Properties predicted by machine learning (not simulated directly).

Task: estimate the ML-DD-RSH-CAM result for S vacancy in Au3NbS4 [P-43m] (remark: further charges may be stable).
Answer: (0/-1) defect level above the top of the valence band 2.0 eV

Q: What does ML-r2SCAN with HSE06 band edges give for Zn on Cu's site in CuAlO2 [P63/mmc] (remark: further charges may be stable)?
A: The (0/-1) defect level above the top of the valence band is 3.0 eV.

Q: What does ML-DFT-HSE06 give for an O dopant on a F site in MgBaF4 [Cmc21, orthorhombic] (remark: further charges may be stable)?
A: The (0/-1) defect level above the top of the valence band is 4.4 eV.

Q: What does ML-DD-RSH-CAM give for a Bi dopant on a S site in BaS [P63/mmc, hexagonal] (remark: further charges may be stable)?
A: The (0/-1) defect level above the top of the valence band is 2.2 eV.

Q: What does ML-r2SCAN with HSE06 band edges give for a K dopant on a Ba site in ordered Ba0.5Ca0.5CO3 [P21/m, monoclinic] (remark: further charges may be stable)?
A: The (0/-1) defect level above the top of the valence band is 1.4 eV.

Task: estimate the ML-DFT-HSE06 result for H in an interstitial position in TaGaO4 [P2/c, monoclinic] (remark: further charges may be stable).
Answer: (0/-1) defect level above the top of the valence band 4.8 eV

Task: estimate the ML-DFT-HSE06 result for a Ca dopant on a Ti site in TiO2 [P42/mnm, tetragonal] (remark: further charges may be stable).
Answer: (0/-1) defect level above the top of the valence band 0.2 eV

Task: estimate the ML-DFT-HSE06 result for an Al dopant on a Si site in Sr2Si [Pnma, orthorhombic] (remark: further charges may be stable).
Answer: (0/-1) defect level above the top of the valence band 0.5 eV

Task: estimate the ML-DFT-HSE06 result for Mg on Al's site in Cu2InAlTe4 [I-42m] (remark: further charges may be stable).
Answer: (0/-1) defect level above the top of the valence band 0.0 eV

Task: estimate the ML-DFT-HSE06 result for a B dopant on a Si site in Si5O25P6 [R-3, rhombohedral] (remark: further charges may be stable).
Answer: (0/-1) defect level above the top of the valence band 1.1 eV

Task: estimate the ML-r2SCAN with HSE06 band edges result for Mo on the Th site in Mo4ThCs4O16 [C2/c, monoclinic] (remark: further charges may be stable).
Answer: (0/-1) defect level above the top of the valence band 3.9 eV

Q: What does ML-DFT-HSE06 give for a Sb dopant on a Te site in PbSrTeO6 [P312, trigonal] (remark: further charges may be stable)?
A: The (0/-1) defect level above the top of the valence band is 1.0 eV.